Estimates, from a fitted model

# ML-estimated electronic dielectric constant; ML-estimated room-temperature thermal conductivity [W/(m K)]; ML-estimated ε_0; ML-estimated atomic volume Ω [Å³ per atom]
Ge0.98Gd0.02O2 is 3.3, 19, 9, 12.0
La9Al3V4O28 is 4.3, 2.0, 17, 13.2
Ca0.6Sr0.4WO4 is 3.7, 2.9, 10, 13.5
B0.23In0.015C0.005Ga0.75N is 4.9, 13, 11, 10.3
Lu3Ag3SBr10 is 4.0, 0.46, 10, 29
Bi0.26Y0.74VO4 is 4.4, 3.0, 18, 13.5
In3SbAs2 is 13, 8, 16, 30
BaCaZnO3 is 3.8, 1.8, 17, 15.1